Estimates for ideal, clean interfaces

surrogate r2SCAN+rVV10 predicts that a Ru4Si3(001)/Cr5B3(001) junction has a work of separation of 5.29 J/m².
surrogate r2SCAN+rVV10 gives a LuPd(110)/ZnF2(110) junction (remark: this method failed a lab check: work of separation) a work of separation of 1.73 J/m².
surrogate r2SCAN+rVV10 gives Pb(111)/N-terminated Ti3AlN(111) (remark: this method has passed no lab check, and failed one on pairs that react) a work of separation of 1.26 J/m².
surrogate r2SCAN+rVV10 predicts that a Ru(0001)/Hf5Al3N(0001) junction has a work of separation of 4.73 J/m².
surrogate r2SCAN+rVV10 predicts that a Nb5Ge3(101)/Hf3AlN(001) junction has a work of separation of 3.9 J/m².
surrogate r2SCAN+rVV10 predicts that a NaScO2(0001)/La2Si2O7(011) junction has a work of separation of 1.83 J/m².
surrogate r2SCAN+rVV10 gives a GaSb(110)/GdAlO3(100) junction a work of separation of 0.48 J/m².
surrogate r2SCAN+rVV10 predicts that an YRh2(110)/ZrRu(110) junction has a work of separation of 3.88 J/m².
surrogate r2SCAN+rVV10 gives a hexagonal Co(0001)/MoSi2(001) junction a work of separation of 3.95 J/m².
surrogate r2SCAN+rVV10 gives a TaN(10-10) (P-62m)/Ta2Si(112) junction a work of separation of 5.47 J/m².
surrogate r2SCAN+rVV10 predicts that a Mo5Si3(100)/TiAl3(101) junction has a work of separation of 3.95 J/m².
surrogate r2SCAN+rVV10 gives C2/m TaAs2(20-1) on P-3m1 TiS2(0001) (remark: this method failed a lab check: work of separation) a work of separation of 0.51 J/m².
surrogate r2SCAN+rVV10 gives I4/mcm Mo2B(001) on Pm-3m BaMoO3(100) a work of separation of 4.61 J/m².
surrogate r2SCAN+rVV10 predicts that Pm-3m TbMg(111) on Fm-3m Li2O(111) (remark: this method failed a lab check: work of separation) has a work of separation of 0.84 J/m².
surrogate r2SCAN+rVV10 gives P63/mcm Zr5Si3(10-10) on P6/mmm HfB2(0001) a work of separation of 5.03 J/m².
surrogate r2SCAN+rVV10 gives a TaS2(0001)/PrMg(110) junction a work of separation of 2.36 J/m².